ML estimates for possibly hypothetical materials (not calculations)

lithium hafnium selenide Li2HfSe3 [P21/m], (010) face, from the bulk band edges
functional: ML-HSE06
ionization potential: 5.73 eV

Gd3NbO4S3 [Pna21]
functional: ML-r2SCAN
static dielectric constant: 21.3

titanium platinum germanide TiPtGe [F-43m], P_Ge center
functional: ML-r2SCAN with HSE06 band edges
remark: further charges may be stable
transition level above valence band (+1/0): 1.56 eV

Sc3AlIn12Te24 [P-3m1]
functional: ML-HSE06
electronic permittivity: 8.6